## orthorhombic CsCuNpSe3 (Cmcm)
ML-r²SCAN+rVV10 shifted to the HSE06 gap results
predicted energy difference ΔE (absorption onset minus band gap): 0.263 eV